ML-DFT (r2SCAN) gives a (001) slab of KTaS5 [P2_1/c, No. 14] a surface energy of 0.13 J/m².

ML-r2SCAN+rVV10 predicts that a (100) slab of Cs2ReO3Cl3 [C2/m, No. 12] has a surface energy of 0.21 J/m².

ML-DFT (r2SCAN) predicts that a (120) slab of YbOsB4 [Pbam, No. 55] has a surface energy of 2.48 J/m².

ML-DFT (r2SCAN) gives a (201) slab of ThBi2P2 [Pnma, No. 62] a surface energy of 0.51 J/m².